formula & functional & remark & n-type SBH [eV] \\
\hline
InAlAs$_2$(001)/PdZn interface & ML-r²SCAN with HSE06 band edges & this method failed a lab check & 0.59 \\
Ge(100)/TaPd$_3$ interface & ML-r²SCAN with HSE06 band edges & this method failed a lab check & 0.58 \\
Ti5Sn3 on GaP(110) & ML-r²SCAN with HSE06 band edges & this method failed a lab check & 1.11 \\
N-terminated diamond(110)/Hf$_2$Cu interface & ML-r²SCAN with HSE06 band edges & this method failed a lab check & 2.63 \\